Neural-network predictions for materials that may not exist (not first-principles results)

Crystal & Symmetry & System & Functional & Remark & Result \\
\hline
lanthanum chromium fluoride LaCrF$_{7}$ & P2$_{1}$/c & - & ML-r²SCAN+U & - & hole mass 20.3 m_e \\
TiMnO$_{2}$I$_{2}$ & P4mm & - & ML-r²SCAN+rVV10 & - & mean electron mass 2.75 m_e \\
intermetallic Ti$_{2}$AlTc(2 1 0) surface & Fm$\bar{3}$m & - & ML-r2SCAN meta-GGA & - & work function 3.98 eV \\
intermetallic Eu$_{5}$Ta$_{3}$Ni$_{9}$Pd$_{2}$ & Pnn2 & - & ML-r2SCAN meta-GGA & - & predicted band gap 0.00 eV \\
intermetallic NdZr$_{2}$Zn$_{5}$Co$_{2}$ & P3m1 & - & ML-r2SCAN meta-GGA & - & plasma frequency 2.20 eV \\
GaMgAsS & R3m & Ga vacancy & ML-HSE06 hybrid DFT & further charges may be stable & transition level above valence band (0/-1) 0.70 eV \\
cobalt palladium fluoride CoPd$_{2}$F$_{9}$ & P$\bar{3}$ & - & ML-DD-RSH-CAM with spin-orbit coupling & - & predicted band gap 2.48 eV \\
amorphous germanium-tellurium-sulfur (7 at.% Ge, 31 at.% Te and 62 at.% S) & - & - & ML-r²SCAN+D3 & a learned potential made the glass & formation energy 0.03 eV/atom \\
LiTl(NH2)4 & P21 & - & ML-r²SCAN and r²SCAN+rVV10 & - & electronic permittivity 3.21 \\
a-Al$_{12.3}$Si$_{11.9}$Y$_{11.6}$Ti$_{1.5}$O$_{62.7}$ & - & - & ML-HSE06 hybrid DFT & a learned potential made the glass & predicted gap with tail states 4.97 eV \\
F3Sn2N2 & I4/mmm & - & ML-r2SCAN meta-GGA & - & predicted band gap 0.00 eV \\
intermetallic Ba$_{2}$Ca$_{3}$Pd$_{4}$(0 1 0) surface & P2$_{1}$/c & - & ML-r2SCAN meta-GGA & - & work function 2.56 eV \\
Ba$_{2}$SiO$_{4}$ & Pnma & Cl incorporated on the O sublattice & ML-r²SCAN with HSE06 band edges & further charges may be stable & transition level above valence band (0/-1) 5.10 eV \\
RhPSe & Pbca & vanadium incorporated on the Rh sublattice & ML-r²SCAN+rVV10 with HSE06 band edges & further charges may be stable & transition level above valence band (+1/0) 0.31 eV \\
stannite ZnAg$_{2}$SiS$_{4}$(0 0 1) surface & - & from the bulk band edges & ML-r2SCAN meta-GGA & - & ionization energy 4.94 eV \\
titanium nickel antimonide TiNi$_{9}$Sb$_{2}$ & P4/mmm & - & ML-r2SCAN meta-GGA & - & plasma frequency 2.52 eV \\
a-Bi$_{34.3}$Pb$_{3.2}$W$_{2}$O$_{60.6}$ & - & - & ML-r²SCAN with HSE06's shift & a learned potential made the glass; this method failed a lab check & predicted Tauc gap 3.00 eV \\
MnLuCaSe$_{2}$Te & Cmcm & - & ML-r2SCAN meta-GGA & - & mean electron mass 1.10 m_e \\
film of cubic sodium bromide (100) on orthorhombic barium zinc oxysulfide (110) & - & - & ML-r²SCAN+rVV10 with HSE06 band edges & - & valence offset (film less substrate) -2.00 eV \\
intermetallic Sc$_{4}$PtZn$_{3}$(0 0 1) surface & P4/mmm & - & ML-r2SCAN meta-GGA & - & work function 3.93 eV \\
Sr2PaAs3 & C2/m & - & ML-r²SCAN+rVV10 & - & bulk modulus 62 GPa \\
ZnCo(AsO4)F & P21/c & - & ML-r2SCAN meta-GGA & - & energy of formation -1.63 eV/atom \\
a-Si$_{28.9}$Al$_{10.7}$O$_{33.9}$N$_{26.6}$ & - & - & ML-r²SCAN+rVV10 & a learned potential made the glass & density 2.83 g/cm³ \\
Y2CoIrZn & Imm2 & - & ML-r2SCAN meta-GGA & - & plasma frequency 3.16 eV \\